Values estimated by a neural network for possibly hypothetical materials (not calculations):

At the ML-DFT-r2SCAN level, the (118) surface of Y2Ti3Hf4 in I4/mmm shows a workfunction of 3.37 eV.